Output of a DFT surrogate for possibly hypothetical materials (not first-principles results).

ML-r²SCAN predicts that Sn2Co3NbScO12 (P21, no. 4) has an energy separation to the next conduction band of the same spin of 0.04 eV.
ML-r2SCAN+rVV10 gives ScErSb2 (R-3m, no. 166) an interband part of Im ε(ω) at a photon energy of 1.5 eV of 16.7.
ML-r2SCAN+rVV10 and r2SCAN gives Ga2Ag2Se3S (C2, no. 5) a largest longitudinal piezoelectric charge coefficient of 7.0 pC/N.
ML-HSE06 + SOC predicts that the interface of Al0.5625Ga0.4375As0.5625P0.4375 with In0.75Ga0.25P (substrate: GaAs(001)) has a predicted Eg(Al0.5625Ga0.4375As0.5625P0.4375) of 1.88 eV.
ML-r²SCAN gives PbCuP2O7 (P21/c) a predicted min. direct gap of 1.60 eV.
ML-r²SCAN gives AlRuVO6 (P42nm) a maximum local spin magnetic moment μ_spin within a sphere of 1.03 μ_B.
ML-r²SCAN gives SnHg2GeSb4 (I-4, no. 82) (at T = 300 K) a frequency at 50% cumulative lattice thermal conductivity of 22.5 1/cm.
ML-r2SCAN+rVV10 gives Mg2RhPdAg4 (Amm2) a luminous transmittance T_lum for a 10 nm thin film of 30.4 %.
ML-r²SCAN gives BaGeCu2P (I4mm, no. 107) an imaginary dielectric function ε2(633 nm) of 11.8.
ML-r²SCAN gives Sc3PdSi3 (P-1) an electrical resistivity times electron mean free path (ρ·λ) for transport along the best axis of 21.2 ×10⁻¹⁶ Ω m².
ML-r²SCAN predicts that Au4Cu2Rh2Pt3 (Immm, no. 71) has an optical reflectivity R at 550 nm of 67.3 %.
ML-r2SCAN+U gives MnTi(PO4)2 (R3) a hole DOS effective mass of 17.5 m0.
ML-r2SCAN+rVV10 shifted to the HSE06 gap predicts that BiCsTeSe (P63mc, no. 186) has an ordinary refractive index at 589 nm of 4.35.
ML-r²SCAN gives SrONi (Imma, no. 74) a stiffness coefficient c33 of 133 GPa.
ML-HSE gives SnK2F4 (I4/mmm, no. 139) a predicted Eg (with SOC) of 3.45 eV.
ML-r²SCAN gives ScMgAlPt (P4mm) an interband part of Im ε(ω) at a photon energy of 1 eV of 36.3.